# Approximate values from a learned model for possibly hypothetical materials (not first-principles results)

Crystal & Space group & System & Functional & Electron effective mass m* [m_e] \\
\hline
NaMgScWO6 & P2_1, No. 4 & - & ML-HSE06 with spin-orbit coupling where it matters, over all directions & 3.4 \\
ZnPtTeO6 & P-31c, No. 163 & - & ML-r²SCAN & 0.44 \\
HfSiGeO6 & P1, No. 1 & - & ML-r²SCAN & 0.71 \\
double perovskite Sr2ZnWO6 & P2_1/c, No. 14 & - & ML-r²SCAN & 2.29 \\
B9H9FN2O & P-1, No. 2 & - & ML-r2SCAN+rVV10 & 5.2 \\
Sm3NS3 & R-3, No. 148 & - & ML-r2SCAN+rVV10 & 1.06 \\
Er3CuSnS7 & P-1, No. 2 & - & ML-r2SCAN+rVV10 & 0.76 \\
Sn2MgWO6 & Pnma, No. 62 & - & ML-r²SCAN & 1.67 \\
As2S3 & Pnma, No. 62 & carriers: electrons & ML-HSE06 with spin-orbit coupling where it matters, over all directions & 0.45 \\
Mg2B8O13(OH)2 & P-1, No. 2 & - & ML-r²SCAN & 0.63 \\
CaGdCuSe3 & Cmcm & - & ML-r2SCAN+rVV10 & 0.77 \\
CdGeS3 & R-3 & - & ML-r2SCAN, without spin-orbit coupling, over all directions & 0.252 \\
AlCrO2(OH)2 & I4_1/acd, No. 142 & - & ML-r2SCAN+U & 2.9 \\
In3O4F & Cc, No. 9 & - & ML-r²SCAN & 0.220 \\
KMg(CO3)F & P-62m, No. 189 & - & ML-r²SCAN & 0.60 \\
SrPaMoO6 & P-31c, No. 163 & - & ML-r²SCAN & 5.5 \\